Within ML-r²SCAN, the trigonal BiPt₂Te₃(101̄0) surface [P3̄m1] is found to have an adsorption energy of O by r2SCAN of 1.5 eV.

The (211) surface of MgGe3 [Pm-3m] was studied in ML-r²SCAN, where its work function equals 4.1 eV.

Within ML-r2SCAN+rVV10, the (210) surface of Cd3MgTe4 [P-43m] is found to have a surface energy of 0.6 J/m2.

The Pt_Y–Y_Pt double antisite in tetragonal Y₂Pt [I4/mmm] (charge: 0) was studied in ML-r²SCAN, where its energy to exchange two nearby atoms equals 3.5 eV.